Output of a DFT surrogate for materials that may not exist (not first-principles results)

Formula  Space group  Method  Predicted energy band gap [eV]
CdPtF4  I4/mcm  ML-HSE06 hybrid DFT  3.20
K4TaNb3O8F8  C2  ML-HSE06 hybrid DFT  4.31